{"compound": "gadolinium thiophosphate", "space_group": "I41/acd, tetragonal", "system": "O at the S position, in the growth environment that most promotes this defect", "method": "ML-r2SCAN with HSE06 band edges", "remark": "further charges may be stable", "formation energy with Fermi level in mid gap [eV]": 0.54}
{"compound": "barium digermanide", "space_group": "Pnma, orthorhombic", "system": "Ga at the Ge position, in the growth environment that most promotes this defect", "method": "ML-r2SCAN with HSE06 band edges", "remark": "further charges may be stable", "formation energy with Fermi level in mid gap [eV]": 0.53}
{"compound": "copper cadmium germanium sulfide", "space_group": "I-4, tetragonal", "system": "missing Cu atom, in the growth environment that most promotes this defect", "method": "ML-r2SCAN with HSE06 band edges", "remark": "further charges may be stable", "formation energy with Fermi level in mid gap [eV]": 0.15}
{"compound": "Ge4TeSe3", "space_group": "Pmn21, orthorhombic", "system": "As at the Te position", "method": "an ML model of the study of a defect (r2SCAN+rVV10, against HSE06's band edges)", "remark": "further charges may be stable", "defect's formation energy in mid-gap, under the growth that favours it [eV]": 0.03}
{"compound": "aluminium vanadate", "space_group": "P-1, triclinic", "system": "Cr at the vanadium position, in the growth environment that most promotes this defect", "method": "ML-r2SCAN with HSE06 band edges", "remark": "further charges may be stable", "formation energy with Fermi level in mid gap [eV]": 0.76}
{"compound": "Ca2TiSnSi2O10", "space_group": "P-1, triclinic", "system": "Pm at the Ca position, in the growth environment that most promotes this defect", "method": "ML-r2SCAN with HSE06 band edges", "remark": "further charges may be stable", "formation energy with Fermi level in mid gap [eV]": -0.64}
{"compound": "Mg2Cd2TeSe3", "space_group": "C2, monoclinic", "system": "interstitial H atom, in the growth environment that most promotes this defect", "method": "ML-r2SCAN+rVV10 with HSE06 band edges", "remark": "further charges may be stable", "formation energy with Fermi level in mid gap [eV]": 1.76}
{"compound": "disilicon dinitride oxide", "space_group": "Cmc21, orthorhombic", "system": "interstitial H atom", "method": "an ML model of the study of a defect (r2SCAN, against HSE06's band edges)", "remark": "further charges may be stable", "defect's formation energy in mid-gap, under the growth that favours it [eV]": 2.11}
{"compound": "RbTlCdS3", "space_group": "Cc, monoclinic", "system": "antisite S on the Rb sublattice, in the growth environment that most promotes this defect", "method": "ML-r2SCAN+rVV10 with HSE06 band edges", "remark": "further charges may be stable", "formation energy with Fermi level in mid gap [eV]": 1.44}
{"compound": "zinc gallium selenide", "space_group": "I-4, tetragonal", "system": "In at the Zn position, in the growth environment that most promotes this defect", "method": "ML-r2SCAN with HSE06 band edges", "remark": "further charges may be stable", "formation energy with Fermi level in mid gap [eV]": 0.04}
{"compound": "zinc-blende aluminum nitride", "system": "Ni at the Al position", "method": "an ML model of the study of a defect (r2SCAN, against HSE06's band edges)", "remark": "further charges may be stable", "defect's formation energy in mid-gap, under the growth that favours it [eV]": 3.06}
{"compound": "CaMg3SiN4", "space_group": "I41/a, tetragonal", "system": "Li at the Mg position, in the growth environment that most promotes this defect", "method": "ML-r2SCAN with HSE06 band edges", "remark": "further charges may be stable", "formation energy with Fermi level in mid gap [eV]": 0.51}
{"compound": "TaNbO5", "space_group": "Cm", "system": "S on O's site, in the growth that favours it most", "method": "ML-r2SCAN with HSE06 band edges", "remark": "further charges may be stable", "formation energy with Fermi level in mid gap [eV]": 0.79}
{"compound": "TiS2", "space_group": "P-3m1", "system": "Al on Ti's site, in the growth that favours it most", "method": "ML-r2SCAN+rVV10 with HSE06 band edges", "remark": "further charges may be stable", "formation energy with Fermi level in mid gap [eV]": 0.60}
{"compound": "MgZnSeS", "space_group": "R3m, rhombohedral", "system": "N at the S position, in the growth environment that most promotes this defect", "method": "ML-r2SCAN with HSE06 band edges", "remark": "further charges may be stable", "formation energy with Fermi level in mid gap [eV]": 1.26}
{"compound": "Si7GeO16", "space_group": "Immm, orthorhombic", "system": "interstitial Li atom", "method": "an ML model of the study of a defect (r2SCAN, against HSE06's band edges)", "remark": "further charges may be stable", "defect's formation energy in mid-gap, under the growth that favours it [eV]": 2.09}
{"compound": "BaGe(PO4)2", "space_group": "C2/m", "system": "Co on Ge's site, in the growth that favours it most", "method": "ML-r2SCAN with HSE06 band edges", "remark": "further charges may be stable", "formation energy with Fermi level in mid gap [eV]": 0.22}
{"compound": "Ba4GeP4", "space_group": "P-43n, cubic", "system": "Te at the P position, in the growth environment that most promotes this defect", "method": "ML-r2SCAN+rVV10 with HSE06 band edges", "remark": "further charges may be stable", "formation energy with Fermi level in mid gap [eV]": 0.82}
{"compound": "BaMg2O3", "space_group": "Immm, orthorhombic", "system": "antisite Ba on the Mg sublattice, in the growth environment that most promotes this defect", "method": "ML-r2SCAN with HSE06 band edges", "remark": "further charges may be stable", "formation energy with Fermi level in mid gap [eV]": 3.48}
{"compound": "FeN2F2", "space_group": "C2/m, monoclinic", "system": "missing N atom, in the growth environment that most promotes this defect", "method": "ML-r2SCAN with HSE06 band edges", "remark": "further charges may be stable", "formation energy with Fermi level in mid gap [eV]": 1.81}
{"compound": "In4Sn3O12", "space_group": "P-1, triclinic", "system": "interstitial P atom", "method": "an ML model of the study of a defect (r2SCAN, against HSE06's band edges)", "remark": "further charges may be stable", "defect's formation energy in mid-gap, under the growth that favours it [eV]": -2.11}
{"compound": "sodium indate", "space_group": "R-3m, rhombohedral", "system": "interstitial Au atom", "method": "an ML model of the study of a defect (r2SCAN, against HSE06's band edges)", "remark": "further charges may be stable", "defect's formation energy in mid-gap, under the growth that favours it [eV]": 4.14}
{"compound": "Mg3CdSb4", "space_group": "P21", "system": "Mg vacancy, in the growth that favours it most", "method": "ML-r2SCAN with HSE06 band edges", "remark": "further charges may be stable", "formation energy with Fermi level in mid gap [eV]": 1.02}
{"compound": "Ra2BaO3", "space_group": "P-3m1, trigonal", "system": "O self-interstitial, in the growth environment that most promotes this defect", "method": "ML-r2SCAN with HSE06 band edges", "remark": "further charges may be stable", "formation energy with Fermi level in mid gap [eV]": 0.75}
{"compound": "Ga3PSe2", "space_group": "R3m, rhombohedral", "system": "Se self-interstitial, in the growth environment that most promotes this defect", "method": "ML-r2SCAN with HSE06 band edges", "remark": "further charges may be stable", "formation energy with Fermi level in mid gap [eV]": 2.32}
{"compound": "Cu2In2SeS3", "space_group": "C2", "system": "Br on S's site, in the growth that favours it most", "method": "ML-r2SCAN with HSE06 band edges", "remark": "further charges may be stable", "formation energy with Fermi level in mid gap [eV]": 0.48}
{"compound": "shandite-type Co3InSnS2", "system": "C at the S position, in the growth environment that most promotes this defect", "method": "ML-r2SCAN with HSE06 band edges", "remark": "further charges may be stable", "formation energy with Fermi level in mid gap [eV]": 2.65}
{"compound": "BaFe2S4", "space_group": "I4/m, tetragonal", "system": "S self-interstitial, in the growth environment that most promotes this defect", "method": "ML-r2SCAN+rVV10 with HSE06 band edges", "remark": "further charges may be stable", "formation energy with Fermi level in mid gap [eV]": 0.71}
{"compound": "CdZn4O4S", "space_group": "Imm2, orthorhombic", "system": "P at the S position", "method": "an ML model of the study of a defect (r2SCAN, against HSE06's band edges, with one trapped carrier's self-interaction removed)", "remark": "further charges may be stable", "defect's formation energy in mid-gap, under the growth that favours it [eV]": 1.62}
{"compound": "CuGa3As2Se2", "space_group": "P-4m2, tetragonal", "system": "O at the As position, in the growth environment that most promotes this defect", "method": "ML-r2SCAN with HSE06 band edges", "remark": "further charges may be stable", "formation energy with Fermi level in mid gap [eV]": 2.37}
{"compound": "ScAlBaSe4", "space_group": "P1, triclinic", "system": "Si at the Al position, in the growth environment that most promotes this defect", "method": "ML-r2SCAN+rVV10 with HSE06 band edges", "remark": "further charges may be stable", "formation energy with Fermi level in mid gap [eV]": 0.27}
{"compound": "Li4MgN2", "space_group": "R-3m, rhombohedral", "system": "interstitial Ca atom", "method": "an ML model of the study of a defect (r2SCAN, against HSE06's band edges, with one trapped carrier's self-interaction removed)", "remark": "further charges may be stable", "defect's formation energy in mid-gap, under the growth that favours it [eV]": 3.51}